Q: What does ML-DFT (r2SCAN) give for YZr₃Zn₄ (P4/mmm, tetragonal)?
A: The elastic tensor component C66 is 64.3 GPa.

Q: What does ML-DFT (r2SCAN) give for Y₂Rh₃Ga₉ (I4mm, tetragonal)?
A: The interband ε2 at 3 eV is 17.3.